Rough figures, taken from calculations and perturbed at random

zircon-type HfSiO$_4$, aluminum-on-silicon substitution next to an yttrium-on-hafnium substitution
functional: approximate HSE06
double acceptor level (−1/−2) above E$_v$: 0.66 eV

HfZrO4 in Pc, La on Hf's site, an ordered alloy
functional: approximate HSE06
acceptor level (0/−1) above E$_v$: 0.83 eV

monoclinic HfO$_2$ in No. 14, carbon-on-oxygen substitution next to interstitial copper
functional: approximate HSE06
remark: the host may rearrange around C_O–Cu_i(+4); a level of C_O–Cu_i may be missing
transition level (+4/0) above E$_v$: 2.24 eV

diamond cubic Si, substitutional germanium impurity next to interstitial carbon
functional: approximate HSE06
donor level (+1/0) above E$_v$: 0.42 eV

w-AlN, beryllium-on-aluminum substitution next to a carbon-on-nitrogen substitution
functional: approximate HSE06
acceptor level (0/−1) above E$_v$: 1.55 eV

cubic Y2O3 in Ia-3, Si on Y's site
functional: approximate HSE06
remark: some electrons of Si_Y(-2) may be the host's own
double acceptor level (−1/−2) above E$_v$: 5.55 eV

wurtzite GaN, cadmium-on-gallium substitution next to a lithium-on-gallium substitution
functional: approximate HSE06
triple acceptor level (−2/−3) above E$_v$: 1.54 eV

4H-SiC in No. 186, boron-on-silicon substitution next to a phosphorus-on-carbon substitution
functional: approximate HSE06
remark: B_Si–P_C(+1) can rearrange into a lower defect; B_Si–P_C(0) can rearrange into a lower defect; at or just beyond a band edge in HSE06
donor level (+1/0) above E$_v$: 0.32 eV

2H-WSe$_2$, vacant tungsten site next to a vacant tungsten site
functional: approximate HSE06
remark: the host may rearrange around v_W–v_W(-1)
double acceptor level (−1/−2) above E$_v$: 0.58 eV

baddeleyite (ZrO$_2$), chlorine-on-oxygen substitution next to a vacant oxygen site
functional: approximate HSE06
triple donor level (+3/+2) above E$_v$: 3.84 eV

alpha-Al$_2$O$_3$, carbon-on-oxygen substitution next to a fluorine-on-oxygen substitution
functional: approximate HSE06
remark: C_O–F_O(+5) may not be converged; C_O–F_O(+4) may not be converged; the host may rearrange around C_O–F_O(+5)
transition level (+5/+4) above E$_v$: 1.23 eV

beta-Ga$_2$O$_3$, lithium-on-gallium substitution next to a titanium-on-gallium substitution
functional: approximate HSE06
acceptor level (0/−1) above E$_v$: 1.3 eV